Estimated by a model fitted to DFT

With surrogate r²SCAN+rVV10, we obtain for P-4m2 HgCdTe2(100) [zincblende (110)] on Fd-3m MgAl2O4(110) a work of separation per unit area of 0.51 J/m^2. With surrogate r²SCAN+rVV10, we obtain for the tetragonal Mo₂B(101)/cubic LiI(110) interface (remark: this method failed a lab check: work of separation) a work of separation per unit area of 1.01 J/m^2. Calculations on the α-Ta(110)/cubic BaMoO₃(100) interface with surrogate r²SCAN+rVV10 yield a work of separation per unit area of 3.77 J/m^2. With surrogate r²SCAN+rVV10, we obtain for the Nb(110)/O-terminated delafossite-type PtCoO₂(011̄1) interface (remark: this method has passed no lab check, and failed one on pairs that react) an interface separation energy of 4.27 J/m^2. Calculations on the cubic TbHg(111)/cubic ZrRu(111) interface with surrogate r²SCAN+rVV10 yield a work of separation per unit area of 3.58 J/m^2. With surrogate r²SCAN+rVV10, we obtain for the hexagonal YSi₂(112̄0)/monoclinic Ni₃Sn₄(100) interface a work of separation per unit area of 2.56 J/m^2. Calculations on the cubic SrS(100)/orthorhombic PtGeSe(010) interface with surrogate r²SCAN+rVV10 yield a work of separation per unit area of 0.54 J/m^2. With surrogate r²SCAN+rVV10, we obtain for the Sr(001)/niobium monoxide-type NbO(110) interface (remark: this method has passed no lab check, and failed one on pairs that react) an interface separation energy of 1.72 J/m^2. With surrogate r²SCAN+rVV10, we obtain for the hexagonal Hf(101̄1)/antifluorite Rh₂P(110) interface a work of separation per unit area of 4.22 J/m^2. Calculations on Fd-3m LaRh2(110) on Pm-3n Nb3Sn(100) with surrogate r²SCAN+rVV10 yield a work of separation per unit area of 4.03 J/m^2. With surrogate r²SCAN+rVV10, we obtain for Fd-3m C(100) on F-43m AlAs(100) a work of separation per unit area of 2.76 J/m^2. Calculations on the cubic YB₁₂(110)/C15 PrPt₂(110) interface with surrogate r²SCAN+rVV10 yield a work of separation per unit area of 4.04 J/m^2. Calculations on the SiC(110) (F4̄3m)/spinel ZnRh₂O₄(110) interface with surrogate r²SCAN+rVV10 yield a work of separation per unit area of 3.54 J/m^2. Calculations on the CrB-type TaB(001)/hexagonal Hf(101̄1) interface with surrogate r²SCAN+rVV10 yield a work of separation per unit area of 4.67 J/m^2. With surrogate r²SCAN+rVV10, we obtain for the cubic CoSi₂(110)/cubic Nb₃Pt(100) interface a work of separation per unit area of 4.27 J/m^2. With surrogate r²SCAN+rVV10, we obtain for the tetragonal Ta₂B(101)/hexagonal AlN(101̄0) interface (remark: this method failed a lab check: work of separation) a work of separation per unit area of 2.71 J/m^2.